Estimated by a model fitted to DFT

1. HZO in #7, defect pair of an indium-for-hafnium substitution and an interstitial fluorine atom, ordered mixed crystal: ML-predicted HSE06 E$_b$ for $\mathrm{In_{Hf}}$′ + $\mathrm{F_{i}}^{×}$ → ($\mathrm{In_{Hf}}$–$\mathrm{F_{i}}$)′ (isolated defects minus complex) 0.26 eV
2. c-indium oxide, defect pair of a beryllium-for-indium substitution and an interstitial nitrogen atom: ML-HSE06 E$_b$ for Fermi level at the host's own trapped hole's level (isolated defects minus complex) 1.3 eV
3. beta-silicon carbide, defect pair of a rhenium-for-carbon substitution and an antimony-for-silicon substitution: ML-predicted HSE06 E$_b$ for $\mathrm{Re_{C}}^{×}$ + $\mathrm{Sb_{Si}}^{•}$ + e⁻ → ($\mathrm{Re_{C}}$–$\mathrm{Sb_{Si}}$)$^{×}$ (isolated defects minus complex) 0.59 eV
4. hexagonal La2O3 in P-3m1, C on La's site next to interstitial Be: ML-estimated HSE06 E$_b$ for neutral pair from neutral constituents (isolated defects minus complex) 2.4 eV
5. ZnTe in F-43m, Fe on Zn's site next to Sb on Zn's site: ML-HSE06 E$_b$ for Fermi level at the conduction band minimum (isolated defects minus complex) 0.19 eV
6. zinc blende SiGe in #216, defect pair of an interstitial oxygen atom and an interstitial vanadium atom, ordered mixed crystal: ML-estimated HSE06 (remark: shallow levels aren't counted) (0/+) CTL above the VBM 0.95 eV
7. gallium nitride, defect pair of a calcium-for-gallium substitution and a germanium-for-gallium substitution: ML-estimated HSE06 E$_b$ for $\mathrm{Ca_{Ga}}^{×}$ + $\mathrm{Ge_{Ga}}^{•}$ → ($\mathrm{Ca_{Ga}}$–$\mathrm{Ge_{Ga}}$)$^{•}$ (isolated defects minus complex) 0.25 eV
8. θ-alumina, $\mathrm{Nb_{i}}$ migration, q = +2: estimated r²SCAN migration barrier 1.09 eV
9. germanium, defect pair of a single vacancy and an interstitial chromium atom: ML-estimated HSE06 E$_b$ for neutral pair from neutral constituents (isolated defects minus complex) 2.91 eV
10. cubic scandium oxide, defect pair of a strontium-for-scandium substitution and an interstitial chlorine atom: ML-estimated HSE06 E$_b$ for $\mathrm{Sr_{Sc}}$′ + $\mathrm{Cl_{i}}^{•}$ → ($\mathrm{Sr_{Sc}}$–$\mathrm{Cl_{i}}$)$^{×}$ (isolated defects minus complex) 0.62 eV
11. cubic yttrium oxide in #206, defect pair of an indium-for-yttrium substitution and an interstitial nitrogen atom: ML-predicted HSE06 E$_b$ for $\mathrm{In_{Y}}^{×}$ + $\mathrm{N_{i}}^{••}$ → ($\mathrm{In_{Y}}$–$\mathrm{N_{i}}$)$^{••}$ (isolated defects minus complex) 0.54 eV
12. zinc oxide, defect pair of a germanium-for-zinc substitution and a nitrogen-for-oxygen substitution: estimated HSE06 E$_b$ for neutral pair from neutral constituents (isolated defects minus complex) 2.82 eV
13. polar orthorhombic hafnium oxide in #29, defect pair of a phosphorus-for-oxygen substitution and a tungsten-for-hafnium substitution: ML-predicted HSE06 (remark: shallow levels aren't counted) (−/0) CTL above the VBM 3.95 eV
14. IGZO in #10, defect pair of an interstitial iron atom and an interstitial hydrogen atom, ordered mixed crystal: estimated HSE06 E$_b$ for Fermi level at the conduction band minimum (isolated defects minus complex) 0.35 eV
15. gallium arsenide, $\mathrm{V_{As}}$-mediated $\mathrm{C_{As}}$ diffusion, q = +2: ML-HSE06 migration barrier 2.35 eV
16. monoclinic ZrO2 in P21/c, B on Zr's site next to Na on Zr's site: estimated HSE06 (remark: shallow levels aren't counted) (0/+) CTL above the VBM 0.61 eV
17. cubic diamond (carbon), defect pair of cadmium at a substitutional site and phosphorus at a substitutional site: estimated HSE06 (remark: shallow levels aren't counted) (0/+) CTL above the VBM 1.61 eV
18. zinc-blende GaSb in F-43m, interstitial Be next to interstitial K: estimated HSE06 (remark: shallow levels aren't counted) (+/3+) CTL above the VBM 0.08 eV
19. 2H-tungsten diselenide in #194, defect pair of a lanthanum-for-tungsten substitution and a selenium self-interstitial: surrogate HSE06 E$_b$ for $\mathrm{La_{W}}$′′ + $\mathrm{Se_{i}}^{×}$ → ($\mathrm{La_{W}}$–$\mathrm{Se_{i}}$)′′ (isolated defects minus complex) 0.31 eV
20. molybdenite (molybdenum disulfide) in #194, defect pair of an indium-for-molybdenum substitution and a phosphorus-for-sulfur substitution: surrogate HSE06 (remark: shallow levels aren't counted) (3−/2−) CTL above the VBM 1 eV
21. zinc selenide, $\mathrm{As_{i}}$ migration, q = +1: surrogate r²SCAN migration barrier 0.58 eV
22. cadmium telluride, $\mathrm{Cu_{i}}$ migration, q = 0: estimated r²SCAN migration barrier 0.38 eV
23. rhombohedral lanthanum aluminate in #167, defect pair of an interstitial manganese atom and an interstitial sodium atom: surrogate HSE06 E$_b$ for $\mathrm{Mn_{i}}^{••••}$ + $\mathrm{Na_{i}}^{•}$ → ($\mathrm{Mn_{i}}$–$\mathrm{Na_{i}}$)$^{•••••}$ (isolated defects minus complex) -0.4 eV
24. tungstenite (tungsten disulfide) in #194, defect pair of a scandium-for-tungsten substitution and an interstitial iron atom: ML-estimated HSE06 (remark: shallow levels aren't counted) (−/0) CTL above the VBM 0.99 eV
25. aluminum nitride, defect pair of a chlorine-for-nitrogen substitution and a zirconium-for-aluminum substitution: ML-predicted HSE06 E$_b$ for $\mathrm{Cl_{N}}^{•}$ + $\mathrm{Zr_{Al}}^{×}$ → ($\mathrm{Cl_{N}}$–$\mathrm{Zr_{Al}}$)$^{•}$ (isolated defects minus complex) 1.56 eV
26. c-boron nitride, defect pair of a molybdenum-for-boron substitution and a selenium-for-nitrogen substitution: estimated HSE06 (remark: shallow levels aren't counted) (2+/3+) CTL above the VBM 1.22 eV
27. tetragonal rutile tin dioxide, defect pair of a rhenium-for-tin substitution and an interstitial nickel atom: surrogate HSE06 E$_b$ for Fermi level in the middle of the gap (isolated defects minus complex) -1.23 eV
28. silicon, defect pair of arsenic at a substitutional site and an interstitial cobalt atom: estimated HSE06 E$_b$ for neutral pair from neutral constituents (isolated defects minus complex) 0.22 eV
29. beta-silicon nitride, defect pair of a germanium-for-silicon substitution and an indium-for-silicon substitution: ML-predicted HSE06 E$_b$ for neutral pair from neutral constituents (isolated defects minus complex) -0.02 eV
30. α-quartz germanium dioxide in #152, defect pair of a phosphorus-for-germanium substitution and a sulfur-for-oxygen substitution: estimated HSE06 (remark: shallow levels aren't counted) (+/3+) CTL above the VBM 0.73 eV
31. β-gallium oxide, $\mathrm{Al_{i}}$ migration, q = +1: estimated HSE06 migration barrier 1.29 eV
32. zircon-type hafnium silicate, defect pair of a titanium-for-hafnium substitution and an interstitial manganese atom: ML-HSE06 E$_b$ for Fermi level at the valence band maximum (isolated defects minus complex) 0.42 eV